- PtNiY2Si4 (space group Amm2, orthorhombic), (001) face: ML-DFT-r2SCAN work function 4.3 eV
- LaBi2 (space group P21/m), (011) surface: ML-DFT-r2SCAN work function 3.9 eV